ML estimates for real and hypothetical materials.

Compound	Symmetry	Theory	Predicted band gap [eV]
CoInGaO4	Imma, no. 74	ML-HSE	2.36
K2Hg3Pb3Au6SeS9	P-1, no. 2	ML-HSE	2.18
Ca2RhF8	Amm2, no. 38	ML-HSE	2.28
InZr5S8	C2/m, no. 12	ML-HSE	0.00
BiCo2InSe4	I-42m, no. 121	ML-HSE	1.30
Na4SeO4	I-4	ML-HSEsol	4.11
MgCr2H2F6	P3m1	ML-HSE	4.66
Y2ThGeON4	P1, no. 1	ML-HSE	3.50
VCr4As3S	C2/m, no. 12	ML-HSE	0.00
AlVO4	Cc	ML-DD-r2SCANH	7.09
Ga8BiSb7	F-43m, no. 216	ML-HSE06 with spin-orbit coupling	0.22
YTaO4	R3, no. 146	ML-HSE	5.77